Al1 H6 Li1 Na2 [R3̄m], (112̄0) surface
functional: ML-DFT (r2SCAN)
γ_surf: 0.47 J/m2

Co3 Ni4 Sn4 Ti4 [P4̄3m], (110) surface
functional: ML-DFT (r2SCAN)
γ_surf: 1.75 J/m2

K3 O3 Sb1 Se1 [Cmc2₁], (110) surface
functional: ML-DFT (r2SCAN)
γ_surf: 0.27 J/m2

Be8 In3 Mg10 S22 [P2₁], (101̄) surface
functional: ML-r2SCAN+rVV10
γ_surf: 0.70 J/m2